A fitted model's guesses for real and hypothetical materials (not simulated directly)

ML-r2SCAN run on La4Cd4AsP3O4 (P-6m2) finished: electron effective mass = 0.45 m_0
ML-r²SCAN+rVV10 run on Ag6AtCl5 (C2/m) finished: electron effective mass = 0.253 m_0